Neural-network predictions for materials that may not exist:

We ran ML-r2SCAN+rVV10 on a film of WB (001) on BAs (110), lattice match 2 (remark: this method failed a lab check) and found that its work of separation is 2.14 J/m².
When a film of BaF2 (111) on BaF2 (110) is calculated with ML-r2SCAN+rVV10 (remark: this method failed a lab check), the work of separation is 0.55 J/m².
When Pm-3m NiAl(110) on Cmcm YGe(111) is calculated with ML-r2SCAN+rVV10 (remark: this method failed a lab check), the work of separation is 2.30 J/m².
When a film of Ho2O2Se (01-11) on NaF (100) is calculated with ML-r2SCAN+rVV10 (remark: this method failed a lab check), the work of separation is 0.53 J/m².
When a film of AgI (100) on In4Se3 (100) is calculated with ML-r2SCAN+rVV10 (remark: this method failed a lab check), the work of separation is 0.46 J/m².
We ran ML-r2SCAN+rVV10 on a film of rhombohedral Al2O3 (0001) on tetragonal PbTiO3 (100), lattice match 2 (remark: this method failed a lab check) and found that its work of separation is 2.08 J/m².
We ran ML-r2SCAN+rVV10 on a film of Ru (10-10) on MgPd (110) (remark: this method failed a lab check) and found that its work of separation is 3.36 J/m².
We ran ML-r2SCAN+rVV10 on Fd-3m YNi2(111) on Pnma MoO3(100) (remark: this method failed a lab check) and found that its work of separation is 4.38 J/m².
When a film of NiSb2 (010) on Nb2Se9 (010) is calculated with ML-r2SCAN+rVV10 (remark: this method failed a lab check), the work of separation is 0.64 J/m².
When a film of trigonal GeO2 (10-10) on BaSnO3 (100) is calculated with ML-r2SCAN+rVV10 (remark: this method failed a lab check), the work of separation is 2.27 J/m².
When Cmcm SrSn(111) on P2/c GdTaO4(001) is calculated with ML-r2SCAN+rVV10 (remark: this method failed a lab check), the work of separation is 0.86 J/m².
When a film of Gd2BiO2 (001) on HfMo2 (100) is calculated with ML-r2SCAN+rVV10 (remark: this method failed a lab check), the work of separation is 3.11 J/m².